Estimates for ideal, clean interfaces

Q: What does ML-r2SCAN+rVV10 give for ScPt(110) [Pm-3m] deposited on CaF2(111) [Fm-3m] (remark: this method failed a lab check: work of separation)?
A: The W_sep is 0.88 J/m².

Q: What does ML-r2SCAN+rVV10 give for R-3m Bi(0001) on Pbcn W2C(010)?
A: The W_sep is 1.92 J/m².

Q: What does ML-r2SCAN+rVV10 give for F-43m AlSb(110) on P63mc BeO(11-20)?
A: The W_sep is 0.22 J/m².

Task: estimate the ML-r2SCAN+rVV10 result for SeO2(100) [P4_2/mbc] deposited on AlN(11-20) [P6_3mc].
Answer: W_sep 1.11 J/m²

Q: What does ML-r2SCAN+rVV10 give for Pm-3m RuAl(110) on Fm-3m CaO(100) (remark: this method failed a lab check: work of separation)?
A: The W_sep is 1.09 J/m².

Q: What does ML-r2SCAN+rVV10 give for Fm-3m Au(111) on Im-3m Cr(110)?
A: The W_sep is 3.56 J/m².

Q: What does ML-r2SCAN+rVV10 give for Cu(100) [Fm-3m] deposited on SrZn2As2(10-11) [P-3m1] (remark: this method failed a lab check: work of separation)?
A: The W_sep is 1.44 J/m².

Q: What does ML-r2SCAN+rVV10 give for C(110) [Fd-3m] deposited on TlF(100) [Pbcm]?
A: The W_sep is 0.47 J/m².

Task: estimate the ML-r2SCAN+rVV10 result for HoTl(111) [Pm-3m] deposited on V5Si3(101) [I4/mcm].
Answer: W_sep 3.07 J/m²

Task: estimate the ML-r2SCAN+rVV10 result for LiBr(110) [Fm-3m] deposited on Sb2Se3(101) [Pnma].
Answer: W_sep 0.24 J/m²

Task: estimate the ML-r2SCAN+rVV10 result for SrRuO3(100) [Pnma] deposited on P(010) [Cmce] (remark: this method failed a lab check: work of separation).
Answer: W_sep 0.84 J/m²

Task: estimate the ML-r2SCAN+rVV10 result for Ti5Si3(10-10) [P6_3/mcm] deposited on Cu3Al(100) [Pmmn].
Answer: W_sep 3.45 J/m²

Q: What does ML-r2SCAN+rVV10 give for Al(111) [Fm-3m] deposited on Hf2S(10-10) [P6_3/mmc]?
A: The W_sep is 2.06 J/m².

Q: What does ML-r2SCAN+rVV10 give for Rb2HgO2(101) [I4/mmm] deposited on KBr(110) [Fm-3m]?
A: The W_sep is 0.34 J/m².

Task: estimate the ML-r2SCAN+rVV10 result for Ag2GeO3(010) [P2_12_12_1] deposited on SnSe(100) [Pnma].
Answer: W_sep 0.83 J/m²

Q: What does ML-r2SCAN+rVV10 give for C2/m NbTe2(10-1) on Pbcn V2C(010)?
A: The W_sep is 1.9 J/m².